# Machine-learning estimates for real and hypothetical materials (not calculations)

At the ML-r²SCAN with hybrid band edges level, the amorphous La0.7Er0.3O1.09N0.27–4H-SiC interface (remark: a learned potential made the glass; this method failed a lab check; 4f levels left out) shows a barrier height for electrons going from 4H-SiC to La0.7Er0.3O1.09N0.27 of -0.19 eV.
At the ML-r²SCAN with hybrid band edges level, amorphous Lu2O3 on Si (remark: a learned potential made the glass; this method failed a lab check) shows a barrier height for electrons going from Si to Lu2O3 of 1.61 eV.
At the ML-r²SCAN with hybrid band edges level, the amorphous B0.7Sc0.3O0.91N0.39–4H-SiC interface (remark: a learned potential made the glass; this method failed a lab check) shows a barrier height for electrons going from 4H-SiC to B0.7Sc0.3O0.91N0.39 of 1.90 eV.
According to ML-r²SCAN with hybrid band edges, the amorphous Hf0.8Ba0.2O1.8–single-layer WS2 interface (remark: a learned potential made the glass; this method failed a lab check) has a barrier height for electrons going from WS2 to Hf0.8Ba0.2O1.8 of 2.70 eV.
According to ML-r²SCAN with hybrid band edges, the amorphous Be2Ga2O5–Si3Ge interface (remark: a learned potential made the glass; this method failed a lab check) has a barrier height for electrons going from Si3Ge to Be2Ga2O5 of 0.82 eV.
According to ML-r²SCAN with hybrid band edges, the amorphous Ta0.6La0.4O1.8N0.2–4H-SiC interface (remark: a learned potential made the glass; this method failed a lab check) has a barrier height for electrons going from 4H-SiC to Ta0.6La0.4O1.8N0.2 of 0.17 eV.
According to ML-r²SCAN with hybrid band edges, the amorphous Ga0.8Zr0.2O1.6–4H-SiC interface (remark: a learned potential made the glass; this method failed a lab check) has a barrier height for electrons going from 4H-SiC to Ga0.8Zr0.2O1.6 of -0.51 eV.
At the ML-r²SCAN with hybrid band edges level, amorphous Dy0.6Hf0.4O1.46N0.16 on 4H-SiC (remark: a learned potential made the glass; this method failed a lab check; 4f levels left out) shows a barrier height for electrons going from 4H-SiC to Dy0.6Hf0.4O1.46N0.16 of 0.26 eV.
At the ML-r²SCAN with hybrid band edges level, the amorphous TaN0.24O2.14–GaAs interface (remark: a learned potential made the glass; this method failed a lab check) shows a barrier height for electrons going from GaAs to Ta1O2.14N0.24 of 0.97 eV.
At the ML-r²SCAN with hybrid band edges level, amorphous La0.6Ta0.4O1.38N0.35 on GaN (remark: a learned potential made the glass; this method failed a lab check) shows a barrier height for electrons going from GaN to La0.6Ta0.4O1.38N0.35 of 1.42 eV.
According to ML-r²SCAN with hybrid band edges, the amorphous Al0.9Be0.1O1.45–single-layer WS2 interface (remark: a learned potential made the glass; this method failed a lab check) has a barrier height for electrons going from WS2 to Al0.9Be0.1O1.45 of 1.94 eV.
According to ML-r²SCAN with hybrid band edges, amorphous Ga0.9La0.1O1.5 on 4H-SiC (remark: a learned potential made the glass; this method failed a lab check) has a barrier height for electrons going from 4H-SiC to Ga0.9La0.1O1.5 of -0.76 eV.
According to ML-r²SCAN with hybrid band edges, the amorphous Ti0.9Sc0.1O1.95–Ga2AsSb interface (remark: a learned potential made the glass; this method failed a lab check) has a barrier height for electrons going from Ga2AsSb to Ti0.9Sc0.1O1.95 of 1.06 eV.
At the ML-r²SCAN with hybrid band edges level, amorphous Y1O1.09N0.27 on monolayer WSe2 (remark: a learned potential made the glass; this method failed a lab check) shows a barrier height for electrons going from WSe2 to Y1O1.09N0.27 of 2.38 eV.
According to ML-r²SCAN with hybrid band edges, the amorphous Hf0.6Sm0.4O1.8–GaN interface (remark: a learned potential made the glass; this method failed a lab check; 4f levels left out) has a barrier height for electrons going from GaN to Hf0.6Sm0.4O1.8 of 1.71 eV.
According to ML-r²SCAN with hybrid band edges, the amorphous Si0.9Al0.1O0.43N1.01–Ge interface (remark: a learned potential made the glass; this method failed a lab check) has a barrier height for electrons going from Ge to Si0.9Al0.1O0.43N1.01 of 3.06 eV.